Within ML-HSE06+SOC, the interface of GaAs1−xPx (x = 0.3125) with InP, coherently strained to (110)-oriented ZnTe (remark: this method failed a lab check) is found to have a conduction band discontinuity ΔEc (positive if higher in the second layer) of 0.2 eV.
the interface of Si1−xGex (x = 0.8125) with Si1−xGex (x = 0.71875), coherently strained to (001)-oriented Si0.1875Ge0.8125 was studied in ML-HSE06+SOC (remark: this method failed a lab check), where its conduction band discontinuity ΔEc (positive if higher in the second layer) equals -0.1 eV.
the interface of InxGa1−xP (x = 0.9375) with InxAl1−xAs (x = 0.5), coherently strained to (001)-oriented InP was studied in ML-HSE06+SOC (remark: this method failed a lab check), where its conduction band discontinuity ΔEc (positive if higher in the second layer) equals 0.2 eV.
Within ML-HSE06+SOC, the interface of In0.75Al0.1875Ga0.0625As0.625Sb0.375 with GaSb, coherently strained to (001)-oriented Hg0.4375Mg0.5625Se (remark: this method failed a lab check) is found to have a conduction band discontinuity ΔEc (positive if higher in the second layer) of 0.6 eV.
In0.375Ga0.625As0.4375P0.5625/Al0.125Ga0.875As0.1875Sb0.8125 on GaAs(001) was studied in ML-HSE06+SOC (remark: this method failed a lab check), where its conduction band discontinuity ΔEc (positive if higher in the second layer) equals 0.2 eV.
the interface of InxGa1−xAs (x = 0.9375) with InxGa1−xP (x = 0.8125), coherently strained to (110)-oriented InP was studied in ML-HSE06+SOC (remark: this method failed a lab check), where its conduction band discontinuity ΔEc (positive if higher in the second layer) equals 0.4 eV.
the interface of InxGa1−xAs (x = 0.25) with GaAs1−xPx (x = 0.1875), coherently strained to (001)-oriented In0.0625Al0.9375P was studied in ML-HSE06+SOC (remark: this method failed a lab check), where its conduction band discontinuity ΔEc (positive if higher in the second layer) equals 0.4 eV.
Within ML-HSE06+SOC, the interface of AlAs1−xPx (x = 0.1875) with InxAl1−xP (x = 0.5), coherently strained to (001)-oriented GaAs (remark: this method failed a lab check) is found to have a conduction band discontinuity ΔEc (positive if higher in the second layer) of 0.1 eV.
the interface of AlxGa1−xP (x = 0.25) with In0.375Al0.625As0.5P0.5, coherently strained to (001)-oriented AlAs0.5625P0.4375 was studied in ML-HSE06+SOC (remark: this method failed a lab check), where its conduction band discontinuity ΔEc (positive if higher in the second layer) equals 0.0 eV.
Within ML-HSE06+SOC, Al0.875Ga0.125As/Al0.4375Ga0.5625As on Ge(110) (remark: this method failed a lab check) is found to have a conduction band discontinuity ΔEc (positive if higher in the second layer) of 0.2 eV.
Within ML-HSE06+SOC, the interface of AlAs1−xSbx (x = 0.125) with AlxGa1−xAs (x = 0.625), coherently strained to (110)-oriented In0.3125Ga0.6875As (remark: this method failed a lab check) is found to have a conduction band discontinuity ΔEc (positive if higher in the second layer) of 0.1 eV.
the interface of Si0.0625Ge0.84375Sn0.09375 with Si1−xGex (x = 0.65625), coherently strained to (001)-oriented Si0.25Ge0.75 was studied in ML-HSE06+SOC (remark: this method failed a lab check), where its conduction band discontinuity ΔEc (positive if higher in the second layer) equals -0.1 eV.
Within ML-HSE06+SOC, the interface of GaAs with GaAs1−xPx (x = 0.125), coherently strained to (110)-oriented Ge (remark: this method failed a lab check) is found to have a conduction band discontinuity ΔEc (positive if higher in the second layer) of 0.0 eV.
Within ML-HSE06+SOC, the interface of In0.1875Al0.8125As0.0625P0.9375 with GaAs1−xPx (x = 0.625), coherently strained to (001)-oriented GaAs (remark: this method failed a lab check) is found to have a conduction band discontinuity ΔEc (positive if higher in the second layer) of 0.3 eV.
the interface of Hg0.0625Cd0.9375S0.3125Se0.5Te0.1875 with InAs1−xSbx (x = 0.0625), coherently strained to (001)-oriented In0.25Al0.75Sb was studied in ML-HSE06+SOC (remark: this method failed a lab check), where its conduction band discontinuity ΔEc (positive if higher in the second layer) equals -0.4 eV.
the interface of GaAs1−xPx (x = 0.5) with AlxGa1−xAs (x = 0.875), coherently strained to (001)-oriented GaAs was studied in ML-HSE06+SOC (remark: this method failed a lab check), where its conduction band discontinuity ΔEc (positive if higher in the second layer) equals -0.1 eV.